Approximate values from a learned model for known or invented materials (not first-principles results).

With ML-r2SCAN meta-GGA, we obtain for RbCr3Se3 in P6_3/m an incompressibility of 23.9 GPa.
With ML-r2SCAN meta-GGA, we obtain for the (0001) surface of Hf6N in P-3m1 a work function of 4.44 eV.
Calculations on a substitutional fluorine impurity at the oxygen site (FO) in SrCdO2 in Cm with ML-HSE06 hybrid DFT (remark: further charges may be stable) yield an E(0/+1) - E_VBM of 2.29 eV.
With ML-r2SCAN meta-GGA, we obtain for Mg3Sc6NiAu2 in R3m an incompressibility of 72 GPa.
With ML-r²SCANh, we obtain for NiBi2Te2Mo in P21/c a predicted band gap Eg of 0.07 eV.
With ML-r2SCAN meta-GGA, we obtain for Nb2NiZn3 in P63/mmc an intrinsic resistivity at 300 K of 41.1 μΩ-cm.
With ML-r2SCAN meta-GGA, we obtain for Ba3Sr3W2O12 in P-1 (temperature: 300) an isotopically pure average lattice thermal conductivity at 300 K (r2SCAN, BTE) of 1.17 W m-1 K-1.
Calculations on AuSn4(010) on tetragonal ZrO2(001) with ML-r²SCAN+rVV10 (remark: this method failed a lab check) yield a work of interfacial separation of 0.43 J m⁻².
With ML-r²SCAN+rVV10, we obtain for Au(111)/1L TiS3 a rigid work of separation of 0.64 J m⁻².
With ML-HSE06 + SOC, we obtain for the InAlAs (31.25% In)/GaPSb (56.25% Sb) heterojunction (substrate: In0.25Al0.75As(001)) (remark: this method failed a lab check) a ΔEc (GaP0.4375Sb0.5625 relative to In0.3125Al0.6875As) of 0.05 eV.
With ML-GGA-PBEsol, we obtain for the (001) surface of Y4CSe2S in P2/m a surface energy per unit area of 1.17 J m⁻².
Calculations on PtMnSe4 in P2/m with ML-r²SCAN+rVV10 yield a ΔEf of -0.53 eV atom⁻¹.
Calculations on Bi2Sb3TePd10Se2 in I-4m2 with ML-GGA-PBEsol yield an elastic shear modulus of 24.6 GPa.
Calculations on Ca5GdP3O13F2 in P-1 with ML-r2SCAN meta-GGA yield a predicted band gap Eg of 4.92 eV.
Calculations on Mg2NiIn2 in Cm with ML-r2SCAN meta-GGA yield a predicted band gap Eg of 0.00 eV.
Calculations on the (0001) surface of FeNi7 in P-6m2 with ML-r2SCAN meta-GGA yield a ΔE_F* (r2SCAN) of -0.67 eV.
Calculations on the (011) face of Cs3Ca3Y2Ag6I21 in Imm2 with ML-r²SCAN+rVV10 yield an ionization energy of 5.80 eV.
Calculations on MgSc2S4(110) on PtS(110) with ML-r²SCAN+rVV10 (remark: this method failed a lab check) yield a work of interfacial separation of 0.95 J m⁻².
Calculations on R-3m YOF(0001) on P-3m1 SrZn2As2(0001) with ML-r²SCAN+rVV10 (remark: this method failed a lab check) yield a work of interfacial separation of 0.43 J m⁻².
Calculations on Mg2Si2As3P in P2_1 with ML-r2SCAN meta-GGA yield a predicted band gap Eg of 1.65 eV.
With an ML model of a learned potential, we obtain for melt-quenched amorphous GaGeSiTe (atomic ratio Ga:Ge:Si:Te = 3:15:12:70) a mass per unit volume of 4.94 g/cm^3.
With an ML model of the study of a defect (r²SCAN, against HSE06's band edges), we obtain for a substitutional strontium impurity at the silver site (SrAg) in Ag2GeSeS2 in Cmc2_1 (remark: further charges may be stable) a defect formation energy E_f (EF at midgap, most favorable chemical potentials) of 0.94 eV.
Calculations on Y3Os in Pnma with ML-r2SCAN meta-GGA yield an intrinsic resistivity at 300 K of 141 μΩ-cm.
Calculations on AgGaSe2 in I-42d (temperature: 300) with ML-r²SCAN+rVV10 yield an isotopically pure average lattice thermal conductivity at 300 K (r2SCAN, BTE) of 0.69 W m-1 K-1.
With ML-r²SCAN+rVV10 with HSE06 band edges, we obtain for the Pt(001)/scheelite-type LiYF4(101) interface an n-SBH of 5.20 eV.
Calculations on Cs2S(100) on BaSrTi2O6(100) [perovskite (110)] with ML-r²SCAN+rVV10 (remark: this method failed a lab check) yield a work of interfacial separation of 0.37 J m⁻².
Calculations on Li(111) on AgInO2(01-12) with ML-r²SCAN+rVV10 (remark: this method failed a lab check) yield a work of interfacial separation of 2.63 J m⁻².
Calculations on amorphous Ti98Co2 oxide with ML-r²SCAN+rVV10 (remark: a learned potential made the glass) yield an E of 123 GPa.
With ML-r²SCAN+rVV10, we obtain for a neutral tellurium vacancy (VTe) in Cd8Zn3ReTe12 in P1 (at the Te-rich extreme) a defect formation energy of 2.62 eV.
With ML-r²SCAN+rVV10 with HSE06 band edges, we obtain for ZrSiTe/1L SnS (remark: this method failed a lab check) an n-SBH of 1.72 eV.
Calculations on La3Cu2Si4 in C2/m with ML-r2SCAN meta-GGA yield an incompressibility of 90 GPa.
Calculations on CsCaScF6 in Imma with ML-r2SCAN meta-GGA yield a predicted band gap Eg of 7.10 eV.